Neural-network predictions for known or invented materials (not first-principles results).

HfCrCo (Imma) | ML-r2SCAN | modulus of rigidity: 69 GPa
Y5GaS9 (P-1), (-111) surface | ML-r2SCAN+rVV10 | surface energy σ: 0.68 J/m²
MgSr2B6O12 (R-3, #148), interchange of one Sr atom and one Mg atom, charge: 0 | ML-r2SCAN | site-exchange energy for two neighboring atoms: 2.02 eV
NaBiSiO5 (C2/c) | ML-r2SCAN | modulus of rigidity: 48.4 GPa
amorphous Al2O3 with an IrMg overlayer | ML-r2SCAN (remark: a learned potential made the glass) | ideal work of separation with unrelaxed surfaces: 2.08 J/m²
Sc5TbSb2Te12 (Pmmn, #59) | ML-r2SCAN+rVV10 | modulus of rigidity: 22.5 GPa
Pt4IrRh7 (P-3m1, #164) | ML-r2SCAN | ħω_p: 7.47 eV
fcc Ag, isolated Ni solute atom | ML-r2SCAN | dissolution energy from the elemental solute: 0.94 eV